CdTe [P42/mnm], antisite Te on the Cd sublattice (TeCd) by ML-r2SCAN+rVV10 with HSE06 band edges (remark: further charges may be stable) → trap level E_t − E_v (0/-) 1.28 eV
CaSiO3 [C2/c], N substitutional on O (NO) by ML-r2SCAN with HSE06 band edges (remark: further charges may be stable) → trap level E_t − E_v (0/-) 2.28 eV
CsP2Se3 [Pnma], I on Se's site by ML-DD-RSH-CAM (remark: further charges may be stable) → trap level E_t − E_v (0/-) 1.80 eV
AgCd2AlS4 [I-42m], Pt substitutional on S (PtS) by ML-r2SCAN with HSE06 band edges (remark: further charges may be stable) → trap level E_t − E_v (0/-) 1.81 eV
K4HgPbO4 [Pccn], native O interstitial (O_i) by ML-HSE (remark: further charges may be stable) → trap level E_t − E_v (0/-) 1.92 eV
TiF4 [Fdd2], native F interstitial (F_i) by ML-HSE (remark: further charges may be stable) → trap level E_t − E_v (0/-) 2.73 eV
K2TeBr6 [P21/c], H interstitial (H_i) by ML-DD-RSH-CAM (remark: further charges may be stable) → trap level E_t − E_v (0/-) 2.55 eV
La3CuGeSe7 [P63], vanadium substitutional on Ge by ML-HSE (remark: further charges may be stable) → trap level E_t − E_v (0/-) 0.78 eV
MgB3N3Se [P-3], antisite Se on the N sublattice (SeN) by ML-HSE (remark: further charges may be stable) → trap level E_t − E_v (0/-) 3.14 eV
LiBeN [P21/c], O substitutional on N (ON) by ML-HSE (remark: further charges may be stable) → trap level E_t − E_v (0/-) 3.78 eV
Ga2GeSe [I-42d], N substitutional on Se (NSe) by ML-HSE (remark: further charges may be stable) → trap level E_t − E_v (0/-) 0.01 eV
PrGaO3 [Pnma], Mg substitutional on Ga (MgGa) by ML-HSE (remark: further charges may be stable; 4f levels left out) → trap level E_t − E_v (0/-) 0.43 eV
Gd2CuO4 [Cmce], Zr on Gd's site by ML-HSE (remark: further charges may be stable) → trap level E_t − E_v (0/-) 2.69 eV
BeHg2Te3 [Fmm2], Ga on Hg's site by ML-DD-RSH-CAM (remark: further charges may be stable) → trap level E_t − E_v (0/-) 1.25 eV
SrSiN2 [Cmce], antisite Si on the N sublattice (SiN) by ML-r2SCAN with HSE06 band edges (remark: further charges may be stable) → trap level E_t − E_v (0/-) 2.05 eV
ZnAlSbTe [R3m], vanadium substitutional on Al by ML-r2SCAN+rVV10 with HSE06 band edges (remark: further charges may be stable) → trap level E_t − E_v (0/-) 1.23 eV